Surrogate-model predictions

{"formula": "zinc-blende GaAs", "case": "Re_Ga substitution beside an Al_Ga substitution", "xc": "ML-estimated HSE06", "binding energy of the 0 complex [eV]": 0.05}
{"formula": "silicon", "case": "extra Si atom between lattice sites and P on the Si sublattice on neighbouring sites", "xc": "ML-predicted HSE06", "binding energy with the Fermi level at the valence band's top [eV]": -0.72}
{"formula": "rock-salt MgO", "case": "beryllium atom at an interstitial site beside substitutional boron on the magnesium sublattice", "xc": "surrogate HSE06", "energy gain upon B_Mg(0) + Be_i(0) → B_Mg–Be_i(0) [eV]": 3.31}
{"formula": "beta-Ga2O3", "case": "Ta on the Ga site beside substitutional Re on the Ga sublattice", "xc": "ML-estimated HSE06", "stabilization energy of the pair in Re_Ga(0) + Ta_Ga(0) → Re_Ga–Ta_Ga(0) [eV]": 0.38}
{"formula": "4H-SiC", "sg": "P63mc", "case": "nearest-neighbor pair of a F_i interstitial and a Cl atom at an interstitial site", "xc": "ML-estimated HSE06", "pair binding energy at total charge 0 [eV]": 1.23}
{"formula": "bulk 2H-MoS2", "case": "Ge on Mo's site next to Se on S's site", "xc": "surrogate HSE06", "stabilization energy of the pair in Ge_Mo(0) + Se_S(0) → Ge_Mo–Se_S(0) [eV]": -0.05}
{"formula": "zinc-blende Si0.5Ge0.5", "case": "substitutional P impurity at the Ge site neighboring a substitutional vanadium impurity at the Ge site, chemically ordered alloy", "xc": "ML-predicted DFT-HSE06", "binding energy (positive if they attract) (Fermi level at the conduction band's bottom) [eV]": 0.43}
{"formula": "wurtzite GaN", "case": "Mn substituting for Ga paired with substitutional Ag on the Ga site at nearest-neighbour distance", "xc": "ML-estimated HSE06", "binding energy of the neutral pair [eV]": 1.03}
{"formula": "α-Al2O3", "case": "extra, interstitial Mn atom beside Y replacing an Al atom", "xc": "ML-predicted HSE06", "binding energy for all-neutral constituents [eV]": 0.35}
{"formula": "tetragonal SrTiO3", "case": "vacancy on the O site beside P in place of one Ti atom", "xc": "ML-HSE06", "reaction energy gain for P_Ti(+1) + v_O(+2) → P_Ti–v_O(+3) [eV]": 0.23}
{"formula": "hexagonal La2O3", "case": "nearest-neighbor pair of In substituting for La and a F atom occupying an O site", "xc": "surrogate HSE06", "binding energy in the neutral charge state [eV]": 0.51}
{"formula": "zinc-blende ZnSe", "sg": "F-43m", "case": "Mg on Zn's site next to Y on Zn's site", "xc": "estimated HSE06", "binding energy of the neutral pair [eV]": 0.05}
{"formula": "monoclinic HfO2", "sg": "P21/c", "case": "Mn on Hf's site next to interstitial H", "xc": "surrogate HSE06", "binding energy associated with Mn_Hf(-3) + H_i(-1) → Mn_Hf–H_i(-4) [eV]": -0.45}
{"formula": "wurtzite AlN", "case": "N vacancy as a nearest neighbour of Ga substituting for N", "xc": "ML-HSE06", "binding energy for E_F pinned at mid-gap [eV]": 1.22}
{"formula": "hafnium(IV) silicate", "sg": "I41/amd, tetragonal", "case": "complex of substitutional niobium on the silicon site and interstitial vanadium", "xc": "ML-estimated HSE", "association energy for Fermi level at the conduction band minimum (positive if bound) [eV]": 0.49}
{"formula": "rutile GeO2", "sg": "P42/mnm", "case": "Be occupying one Ge site next to a single Ba atom replacing Ge", "xc": "estimated HSE06", "binding energy of the complex formed via Ba_Ge(+2) + Be_Ge(0) → Ba_Ge–Be_Ge(+2) [eV]": 2.55}